Estimates for ideal, clean interfaces

Within ML-estimated r2SCAN+rVV10, lanthanum tantalate (001) with a Sr2Ru3O10(10-1) overlayer (remark: this method failed a lab check: work of separation) is found to have a work of separation of 1.36 J/m².
Pm-3m ZrRu(100) on Immm Rb2PtS2(001) was studied in ML-estimated r2SCAN+rVV10 (remark: this method failed a lab check: work of separation), where its work of separation equals 0.67 J/m².
I4/m Ti5Se4(100) on Fm-3m KBr(100) was studied in ML-estimated r2SCAN+rVV10 (remark: this method failed a lab check: work of separation), where its work of separation equals 0.27 J/m².
platinum silicide (011) with a zinc(0001) overlayer was studied in ML-estimated r2SCAN+rVV10, where its work of separation equals 1.64 J/m².